Estimates for ideal, clean interfaces

- Fd-3m HfMo2(100) on Cmcm V2B3(010): ML-predicted r2SCAN+rVV10 W_sep 4.78 J/m^2
- hexagonal MoP(10-10) with an orthorhombic Cu3Al(001) overlayer: ML-predicted r2SCAN+rVV10 W_sep 2.34 J/m^2
- Pm-3m HfRu(100) on I-42d ZnGeAs2(110): ML-predicted r2SCAN+rVV10 (remark: this method failed a lab check: work of separation) W_sep 3.08 J/m^2
- cubic BeSe(110) with a cubic HfW2(111) overlayer: ML-predicted r2SCAN+rVV10 (remark: this method failed a lab check: work of separation) W_sep 2.1 J/m^2
- cubic TiC(100) with a monoclinic Ni3Sn4(100) overlayer: ML-predicted r2SCAN+rVV10 W_sep 2.3 J/m^2
- Pbam Ca2SnO4(010) on R-3m Al4C3(0001): ML-predicted r2SCAN+rVV10 W_sep 1.99 J/m^2
- tetragonal LiOH(001) with a tetragonal Ca4Sb2O(001) overlayer: ML-predicted r2SCAN+rVV10 W_sep 0.48 J/m^2
- cubic Ge(110) with an orthorhombic Cr3C2(101) overlayer: ML-predicted r2SCAN+rVV10 (remark: this method failed a lab check: work of separation) W_sep 2.91 J/m^2
- monoclinic NbTe2(10-1) with a tetragonal In(110) overlayer: ML-predicted r2SCAN+rVV10 W_sep 0.63 J/m^2
- orthorhombic Na2PtO2(011) with a monoclinic Te2O5(001) overlayer: ML-predicted r2SCAN+rVV10 W_sep 0.92 J/m^2
- Mo(110) deposited on TiAl-terminated Ti3AlC(111): ML-predicted r2SCAN+rVV10 (remark: this method has passed no lab check, and failed one on pairs that react) W_sep 5.24 J/m^2
- Fm-3m Ir(100) on I41/amd Mo2N(001): ML-predicted r2SCAN+rVV10 W_sep 4.77 J/m^2